Properties predicted by machine learning (not first-principles results).

Compound	Symmetry	System	Method	Remark	Result
K6MgBr8	P-31c	-	ML-r2SCAN	-	r2SCAN-calculated ε_inf 2.49
Ca3CrO6	R-3	neutral vacancy on the Ca sublattice (V(Ca)), Ca-rich	ML-r2SCAN	-	formation energy 8.92 eV
Fm-3m ZrC (100) deposited on R32 Ga7Te10 (01-12)	-	-	ML-r2SCAN+rVV10	this method failed a lab check	interfacial work of separation 0.88 J m⁻²
SiBa on amorphous SiO2	-	-	ML-r2SCAN	a learned potential made the glass	work per unit area to separate the interface without relaxation 1.89 J m⁻²
BaSrNiTe3	Cmcm	-	ML-r2SCAN+rVV10 and PBEsol+U	-	high-frequency dielectric constant 9.7
MgCu2V2O8	Pm	-	ML-r2SCAN+U	-	effective mass of holes 7.0 m_e
Sr11Cu2Ag22	P4mm	-	ML-r2SCAN	-	plasma energy ħω_p 3.62 eV
In2Ta3Cl9	C2/m	-	ML-r2SCAN+rVV10	-	heat of formation -1.40 eV per atom
Y2Ag3SbSe6	C2/m	-	ML-HSE06	-	estimated bandgap 1.20 eV
P63mc InN (10-10)/Pmc21 ScAlN2 (010) [wurtzite (10-10)] heterostructure	-	-	ML-r2SCAN+rVV10 with HSE06 band edges	-	hole barrier from InN into ScAlN2 0.34 eV
amorphous SiO2/HfO2 with a mixed-oxide dipole layer (75% Lu, 25% Nd)	-	-	ML-r2SCAN	a learned potential made the glass; this method failed a lab check; the HfO2 is largely crystalline	ΔV_th -0.326 V
CrSi8As7S8	P1	-	ML-r2SCAN+rVV10	-	average electron effective mass 2.64 m_e
(10-14)-oriented La4ZrN4 surface	R-3m	-	ML-r2SCAN+rVV10	-	surface energy γ 0.98 J m⁻²
amorphous B2Hf2O7 on In2AsP	-	-	ML-r2SCAN with hybrid band edges	a learned potential made the glass; this method failed a lab check	electron barrier from In2AsP into B2Hf2O7 3.73 eV
InGaAs2 covered by amorphous Ti2Sc2O7	-	-	ML-r2SCAN with hybrid band edges	a learned potential made the glass; this method failed a lab check	electron barrier from InGaAs2 into Ti2Sc2O7 1.90 eV
C6H5AgN2O2S	P21/c	-	ML-r2SCAN+rVV10	-	estimated bandgap 2.58 eV
Na2Mg2OS2	I4/mmm	-	ML-r2SCAN+rVV10	-	estimated bandgap 3.89 eV
Cu2AgSiP7	P21/m	-	ML-r2SCAN	-	shear modulus G 50 GPa
(0 1 0)-oriented Sc8MnGaPt surface	C2/m	-	ML-PBEsol	-	workfunction 3.44 eV
R-3m KNdS2 (10-14) deposited on Cmcm Sr3Sn2O7 (100)	-	-	ML-r2SCAN+rVV10	this method failed a lab check	interfacial work of separation 1.01 J m⁻²
ScHfVSiO8	I-4m2	-	ML-HSE06	-	estimated bandgap 3.78 eV
TlIn5S7	P21/m	neutral vacancy on the Tl sublattice (V(Tl)), Tl-rich	ML-r2SCAN+rVV10	-	formation energy 1.37 eV
Pnma Mg2SiO4 (100)/Pm-3m SrZrO3 (100) heterostructure	-	-	ML-r2SCAN+rVV10 with HSE06 band edges	-	hole barrier from Mg2SiO4 into SrZrO3 -1.10 eV
Ba3OTe2	C2/c	-	ML-r2SCAN+rVV10	-	average electron effective mass 0.57 m_e
GaAsP (6.25% P)/GaAsP (56.25% P), pseudomorphic on GaAs0.1875P0.8125(001)	-	-	ML-HSE06 + spin-orbit coupling	this method failed a lab check	electron barrier from GaAs0.9375P0.0625 into GaAs0.4375P0.5625 0.11 eV
two-layer As2SeO6	-	-	ML-r2SCAN+rVV10	this method failed a lab check	work of adhesion 0.372 J m⁻²
InGeS3	C2/m	vacancy on the S sublattice (V(S))	ML-r2SCAN+rVV10 with HSE06 band edges	further charges may be stable	acceptor level (0/−1) above E_v 1.27 eV
AgPO2F2	C2/c	-	ML-r2SCAN	-	shear modulus G 7.3 GPa
Rb2H12C10S5O4	P-4	-	ML-r2SCAN	-	r2SCAN-calculated ε_inf 2.72
Ni2Sr3(HPO4)2(PO4)2	P21/c	-	ML-r2SCAN+U	-	average electron effective mass 42 m_e
Sn3Bi2Sb4Se14	P-3	-	ML-r2SCAN+rVV10	-	estimated bandgap 0.37 eV
CuAu (101)/ZnO (11−20) interface	-	-	ML-r2SCAN+rVV10 with HSE06 band edges	-	Φ_Bn 0.38 eV